Approximate values from a learned model for known or invented materials.

With ML-r2SCAN+rVV10, we obtain for Sc5Sb4Te (011) in Immm a surface energy σ of 0.91 J/m2.

Calculations on AuPd15Sb4 in P4/mmm with ML-r2SCAN yield an estimated band gap of 0.00 eV.

Calculations on a-N53Si47 (2.854 g/cc) with ML-r2SCAN+rVV10 (remark: a learned potential made the glass) yield a Young's modulus E of 239 GPa.

Calculations on a largely disordered LaSr electrode on ZrO2 with ML-r2SCAN (remark: a learned potential made the glass) yield a rigid work of separation of 3.95 J/m2.

Calculations on a cubic CsBr(110)/cubic PbS(100) stack with ML-r2SCAN+rVV10 with HSE06 band edges yield a valence band offset (film relative to the substrate) of -2.38 eV.

Calculations on Pb31SnS32 in Pm-3m with ML-r2SCAN+rVV10 yield a formation energy per atom of -0.67 eV per atom.

With ML-r2SCAN+rVV10, we obtain for the Na(110)–Ti2N(110) (anti-rutile structure) interface (remark: this method failed a lab check) an interfacial cleavage energy of 1.21 J/m2.

Calculations on Nb3AsS3 in P6_3/m with ML-r2SCAN+rVV10 yield an estimated band gap of 0.00 eV.

With ML-r2SCAN+rVV10, we obtain for C3H6F3O3SSe2 in P-1 an incompressibility of 13.7 GPa.

With ML-r2SCAN, we obtain for the (010) surface of Li2CuGaAl2Ge6N12 in Pc an ionization potential (IP) of 4.70 eV.

Calculations on InRb6S4 in P6_3mc with ML-r2SCAN+rVV10 yield a ħω_p of 0.92 eV.

Calculations on amorphous Co66B29P5 with ML-r2SCAN (remark: a learned potential made the glass) yield a density of 7.89 g cm⁻³.